Read every value below as a machine-learned estimate of what the stated method would give, not as a calculation or measurement. Some random noise has been added.

The ML-estimated r²SCAN result for the interface segregation energy (lowest-energy interface site minus semiconductor bulk site) of the C-on-Si substitution at the junction of Na and Si(110) (remark: an idealized interface) is about -0.5 eV.
The best-site segregation energy (interface minus semiconductor interior) for Fe at an interstitial site at the boundary between Ge(100) and a film of LaS (remark: an idealized interface), according to ML-estimated r²SCAN, is about -1.91 eV.
The ML-estimated r²SCAN number for the segregation energy (negative when the best interface site is more stable than a site inside the semiconductor) of Nb at an interstitial site at the interface that Si(100) forms with Ta2Si (remark: an idealized interface) is -1.7 eV.
For the best-site segregation energy for an extra Cl atom between lattice sites at the buried interface of Co-covered Ge(110) (remark: an idealized interface), the ML-estimated r²SCAN value is about -2.48 eV.
Next is one Be atom in place of a host Ge atom at the junction of CuSe2 and Ge(111) (remark: an idealized interface), where ML-estimated r²SCAN puts the segregation energy (energy change on moving the dopant from inside the semiconductor to its most stable interface site) at -0.6 eV.
Property: energy of segregation (dopant at the optimal interface site minus dopant in the semiconductor); system: the ReSi (relaxed from COD 4124670)/Si(111) heterointerface hosting In at a site normally held by Si (remark: an idealized interface); ML-estimated r²SCAN value: -1.2 eV.
